Machine-learning estimates, not calculations

estimated HSE06 run on wurtzite GaN, Ti_Ga substitution beside C replacing a N atom finished: binding energy (positive if they attract) (Fermi level at the conduction band's bottom) = 0.41 eV
ML-predicted HSE06 run on silicon, complex of a Se_Si substitution and interstitial sodium finished: association energy for Se_Si(0) + Na_i(+1) → Se_Si–Na_i(+1) = 0.48 eV
ML-predicted HSE06 run on Ga2O3 (space group C2/m), interstitial Pd in charge state +1, β-phase finished: migration energy = 0.29 eV
ML-HSE06 run on La2O3 (space group P-3m1), Pd migration by the interstitial mechanism, hexagonal, charge 0 finished: migration barrier = 0.75 eV